A fitted model's guesses for real and hypothetical materials (not first-principles results)

ML-r2SCAN with hybrid band edges gives amorphous SiBaO3 on In2AsP (remark: a learned potential made the glass; this method failed a lab check) an electron barrier height of 3.34 eV.

ML-r2SCAN with hybrid band edges predicts that the a-Pr0.8Ta0.2O1.7/GaN heterojunction (remark: a learned potential made the glass; this method failed a lab check; 4f levels left out) has an electron barrier height of 1.69 eV.

ML-r2SCAN with hybrid band edges gives the a-Hf0.8Al0.2O1.9/AlGaAs2 heterojunction (remark: a learned potential made the glass; this method failed a lab check) an electron barrier height of 1.43 eV.

ML-r2SCAN with hybrid band edges predicts that amorphous B2Ba2O5 on Si (remark: a learned potential made the glass; this method failed a lab check) has an electron barrier height of 1.69 eV.

ML-r2SCAN with hybrid band edges predicts that the a-La0.9Y0.1O1.5/GaN heterojunction (remark: a learned potential made the glass; this method failed a lab check) has an electron barrier height of 1.67 eV.

ML-r2SCAN with hybrid band edges gives amorphous Sn0.7Be0.3O1 on 4H-SiC (remark: a learned potential made the glass; this method failed a lab check) an electron barrier height of -0.97 eV.

ML-r2SCAN with hybrid band edges predicts that amorphous Al0.5Mg0.5O0.91N0.23 on monolayer MoS2 (remark: a learned potential made the glass; this method failed a lab check) has an electron barrier height of 2.50 eV.

ML-r2SCAN with hybrid band edges gives the a-Ti0.8Dy0.2O1.63N0.18/GaN heterojunction (remark: a learned potential made the glass; this method failed a lab check; 4f levels left out) an electron barrier height of 0.54 eV.

ML-r2SCAN with hybrid band edges predicts that the a-Ba2Ga2O5/InGaAs2 heterojunction (remark: a learned potential made the glass; this method failed a lab check) has an electron barrier height of 1.96 eV.

ML-r2SCAN with hybrid band edges predicts that the a-Zr0.7La0.3O1.85/GaSb heterojunction (remark: a learned potential made the glass; this method failed a lab check) has an electron barrier height of 2.00 eV.

ML-r2SCAN with hybrid band edges predicts that the a-Al2O3/ML MoSe2 heterojunction (remark: a learned potential made the glass; this method failed a lab check) has an electron barrier height of 1.70 eV.

ML-r2SCAN with hybrid band edges predicts that the a-Si0.8Hf0.2O1.71N0.19/ML WSe2 heterojunction (remark: a learned potential made the glass; this method failed a lab check) has an electron barrier height of 2.00 eV.

ML-r2SCAN with hybrid band edges gives the a-Ge0.9Zn0.1O1.63As0.18/GaN heterojunction (remark: a learned potential made the glass; this method failed a lab check) an electron barrier height of 0.91 eV.

ML-r2SCAN with hybrid band edges gives the a-Zr0.6Ge0.4O2/4H-SiC heterojunction (remark: a learned potential made the glass; this method failed a lab check) an electron barrier height of 0.62 eV.

ML-r2SCAN with hybrid band edges gives the a-Hf0.7Si0.3O2/GaN heterojunction (remark: a learned potential made the glass; this method failed a lab check) an electron barrier height of 2.51 eV.

ML-r2SCAN with hybrid band edges predicts that the a-Sc0.6Sr0.4O0.79N0.34/GaN heterojunction (remark: a learned potential made the glass; this method failed a lab check) has an electron barrier height of 1.10 eV.

ML-r2SCAN with hybrid band edges predicts that the a-TbO0.91N0.39/GaN heterojunction (remark: a learned potential made the glass; this method failed a lab check; 4f levels left out) has an electron barrier height of 0.71 eV.

ML-r2SCAN with hybrid band edges gives the a-Zn0.9Er0.1O1.05/GaN heterojunction (remark: a learned potential made the glass; this method failed a lab check; 4f levels left out) an electron barrier height of -0.57 eV.

ML-r2SCAN with hybrid band edges gives amorphous Fe0.6Y0.4O1.5 on GaN (remark: a learned potential made the glass; this method failed a lab check) an electron barrier height of 1.10 eV.

ML-r2SCAN with hybrid band edges gives the a-La0.9Sc0.1O1.09Ta0.27/4H-SiC heterojunction (remark: a learned potential made the glass; this method failed a lab check) an electron barrier height of -0.03 eV.

ML-r2SCAN with hybrid band edges predicts that the a-Si0.8Tm0.2O1.9/ML MoS2 heterojunction (remark: a learned potential made the glass; this method failed a lab check; 4f levels left out) has an electron barrier height of 2.85 eV.

ML-r2SCAN with hybrid band edges gives the a-Sn0.7Hf0.3O2/Si heterojunction (remark: a learned potential made the glass; this method failed a lab check) an electron barrier height of -0.68 eV.

ML-r2SCAN with hybrid band edges predicts that the a-Mg0.7Tm0.3O1.15/4H-SiC heterojunction (remark: a learned potential made the glass; this method failed a lab check; 4f levels left out) has an electron barrier height of -0.05 eV.

ML-r2SCAN with hybrid band edges predicts that the a-Zr0.8Ta0.2O2.1/3C-SiC heterojunction (remark: a learned potential made the glass; this method failed a lab check) has an electron barrier height of 1.76 eV.

ML-r2SCAN with hybrid band edges predicts that the a-Ta0.8Ho0.2O2.3/4H-SiC heterojunction (remark: a learned potential made the glass; this method failed a lab check; 4f levels left out) has an electron barrier height of 0.34 eV.

ML-r2SCAN with hybrid band edges gives the a-La0.8Hf0.2O1.37N0.15/InGaAs2 heterojunction (remark: a learned potential made the glass; this method failed a lab check) an electron barrier height of 2.53 eV.

ML-r2SCAN with hybrid band edges gives amorphous Ta0.8Ge0.2O2.4 on InP (remark: a learned potential made the glass; this method failed a lab check) an electron barrier height of 1.95 eV.

ML-r2SCAN with hybrid band edges predicts that the a-Si0.7Hf0.3O2/ML WS2 heterojunction (remark: a learned potential made the glass; this method failed a lab check) has an electron barrier height of 2.40 eV.

ML-r2SCAN with hybrid band edges gives the a-Al0.9Ca0.1O1.45/4H-SiC heterojunction (remark: a learned potential made the glass; this method failed a lab check) an electron barrier height of 0.91 eV.

ML-r2SCAN with hybrid band edges gives the a-Al0.7Ge0.3O1.65/4H-SiC heterojunction (remark: a learned potential made the glass; this method failed a lab check) an electron barrier height of 0.50 eV.

ML-r2SCAN with hybrid band edges predicts that amorphous Al1O0.6N0.6 on InGaAs2 (remark: a learned potential made the glass; this method failed a lab check) has an electron barrier height of 2.32 eV.

ML-r2SCAN with hybrid band edges predicts that the a-Al0.6Zr0.4O1.7/ML WS2 heterojunction (remark: a learned potential made the glass; this method failed a lab check) has an electron barrier height of 1.74 eV.